Output of a DFT surrogate for known or invented materials (not calculations).

According to ML-r2SCAN+rVV10 with HSE06 band edges, a monoclinic MoO2(10-1) contact on tetragonal InGaSb2(100) [zincblende (110)], fit 2 (remark: this method failed a lab check) has a barrier height ΦBn of 0.1 eV.
At the ML-r2SCAN+rVV10 with HSE06 band edges level, a cubic ScAl3(111) contact on orthorhombic K2PtS2(011) (remark: this method failed a lab check) shows a barrier height ΦBn of 0.7 eV.